| formula | space group | functional | absorptive part of the interband relative permittivity at 2 eV |
|---|---|---|---|
| GaSc₂Ge₂ | Immm, orthorhombic | ML-DFT-r2SCAN | 21.6 |